Within ML-r²SCAN+rVV10, a film of cubic NaCl (100) on orthorhombic Sc2Te3 (001) is found to have an interface dipole potential step ΔV of -1.33 eV. a film of trigonal Ti3O (10-10) on monoclinic Bi2O3 (010) was studied in ML-r²SCAN+rVV10, where its interface dipole potential step ΔV equals -0.36 eV.